Machine-learning estimates for real and hypothetical materials.

## Tl4MnI6 in Pbam
ML-r2SCAN and r2SCAN+rVV10 results
static dielectric constant: 16.2

## Sr$_{4}$BiRuV$_{6}$O$_{22}$ in #1
ML-r2SCAN0 results
static dielectric constant: 13.5